Machine-learning estimates, not calculations

{"formula": "I4/mmm Sr4P2O(001) on C2/c LuNbO4(110)", "xc": "ML-r2SCAN+rVV10", "work of separation [J/m²]": 1.48}
{"formula": "orthorhombic Cr3C2(001) on a CsCl-type SmRh(110) substrate", "xc": "ML-r2SCAN+rVV10", "work of separation [J/m²]": 3.48}
{"formula": "tetragonal TaAs(001) on a hexagonal Ti(0001) substrate", "xc": "ML-r2SCAN+rVV10", "work of separation [J/m²]": 3.58}
{"formula": "tetragonal CoPt(001) on a cubic Fe3O4(100) substrate", "xc": "ML-r2SCAN+rVV10", "work of separation [J/m²]": 3.01}
{"formula": "α-Ti3SiC2(10-12) on a tetragonal TiAl(001) substrate", "xc": "ML-r2SCAN+rVV10", "work of separation [J/m²]": 4.19}
{"formula": "P63/mmc AlTi4N3(0001) on P21/m PbTi3O7(001)", "xc": "ML-r2SCAN+rVV10", "remark": "this method failed a lab check: work of separation", "work of separation [J/m²]": 3.43}
{"formula": "P63/mmc Na3Sb(0001) on Pa-3 ZnSe2(100)", "xc": "ML-r2SCAN+rVV10", "work of separation [J/m²]": 0.53}
{"formula": "tetragonal FePt(001) on a monoclinic AlNbO4(001) substrate", "xc": "ML-r2SCAN+rVV10", "remark": "this method failed a lab check: work of separation", "work of separation [J/m²]": 1.96}
{"formula": "W(110) on SiC(110) (zinc blende structure)", "xc": "ML-r2SCAN+rVV10", "remark": "this method failed its lab check", "work of separation [J/m²]": 4.02}
{"formula": "MAX-phase Ti2AlN(0001) on a hexagonal BeO(10-10) substrate", "xc": "ML-r2SCAN+rVV10", "remark": "this method failed a lab check: work of separation", "work of separation [J/m²]": 1.64}
{"formula": "hexagonal Dy(0001) on a cubic MgPd(100) substrate", "xc": "ML-r2SCAN+rVV10", "work of separation [J/m²]": 3.42}
{"formula": "cubic Si(111) on a hexagonal PrBr3(10-10) substrate", "xc": "ML-r2SCAN+rVV10", "work of separation [J/m²]": 0.5}
{"formula": "WC-type MoP(10-10) on a rhombohedral RbNdSe2(0001) substrate", "xc": "ML-r2SCAN+rVV10", "remark": "this method failed a lab check: work of separation", "work of separation [J/m²]": 0.45}
{"formula": "bcc Na(110) on a rhombohedral CuAlO2(01-12) substrate", "xc": "ML-r2SCAN+rVV10", "remark": "this method failed a lab check: work of separation", "work of separation [J/m²]": 0.7}
{"formula": "TiAl(101) deposited on VC(110)", "xc": "ML-r2SCAN+rVV10", "remark": "this method has passed no lab check, and failed one on pairs that react", "work of separation [J/m²]": 4.76}
{"formula": "V(110) deposited on Zr-terminated SrZrO3(010)", "xc": "ML-r2SCAN+rVV10", "remark": "this method failed a lab check: a work of adhesion's change between two substrates", "work of separation [J/m²]": 2.1}
{"formula": "hexagonal Sr(0001) on a cubic TiC(100) substrate", "xc": "ML-r2SCAN+rVV10", "work of separation [J/m²]": 1.59}
{"formula": "cubic HoTl(110) on a trigonal Ta2C(01-11) substrate", "xc": "ML-r2SCAN+rVV10", "work of separation [J/m²]": 2.71}
{"formula": "rhombohedral HgIn(11-20) on a cubic ScPtSb(110) substrate", "xc": "ML-r2SCAN+rVV10", "remark": "this method failed a lab check: work of separation", "work of separation [J/m²]": 1.51}
{"formula": "Fm-3m Ag(100) on Pm-3m Ni3Si(100)", "xc": "ML-r2SCAN+rVV10", "work of separation [J/m²]": 2.99}
{"formula": "P21/c Sr2B2O5(001) on Fm-3m CeO2(110)", "xc": "ML-r2SCAN+rVV10", "work of separation [J/m²]": 1.92}
{"formula": "P6/mmm BaAg5(11-21) on Fm-3m Pb(100)", "xc": "ML-r2SCAN+rVV10", "work of separation [J/m²]": 1.25}
{"formula": "C15 HfMo2(111) on an orthorhombic CoB(001) substrate", "xc": "ML-r2SCAN+rVV10", "work of separation [J/m²]": 5.74}
{"formula": "cubic AlP(110) on a spinel Co3O4(110) substrate", "xc": "ML-r2SCAN+rVV10", "work of separation [J/m²]": 2.72}
{"formula": "Hf(0001) deposited on ReO3(110)", "xc": "ML-r2SCAN+rVV10", "remark": "this method has passed no lab check, and failed one on pairs that react", "work of separation [J/m²]": 4.28}
{"formula": "oP10-CrB4(100) on a cubic Ir(100) substrate", "xc": "ML-r2SCAN+rVV10", "work of separation [J/m²]": 6.41}
{"formula": "Pnnm Pd2B(101) on R-3m Sr3V2O8(01-12)", "xc": "ML-r2SCAN+rVV10", "remark": "this method failed a lab check: work of separation", "work of separation [J/m²]": 0.67}
{"formula": "Hf(0001) deposited on Al-terminated Ti2AlN(0001)", "xc": "ML-r2SCAN+rVV10", "remark": "this method has passed no lab check, and failed one on pairs that react", "work of separation [J/m²]": 3.61}
{"formula": "trigonal Pd3P2S8(0001) on a hexagonal Sc2O2S(0001) substrate", "xc": "ML-r2SCAN+rVV10", "work of separation [J/m²]": 0.16}
{"formula": "hexagonal perovskite Ba5Nb4O15(0001) on an orthorhombic FeSe2(001) substrate", "xc": "ML-r2SCAN+rVV10", "work of separation [J/m²]": 0.53}
{"formula": "B2 ErMg(110) on an orthorhombic Sr2SnS4(100) substrate", "xc": "ML-r2SCAN+rVV10", "remark": "this method failed a lab check: work of separation", "work of separation [J/m²]": 1.71}
{"formula": "tetragonal Co2B(101) on an α-Pt2Si(100) substrate", "xc": "ML-r2SCAN+rVV10", "work of separation [J/m²]": 3.82}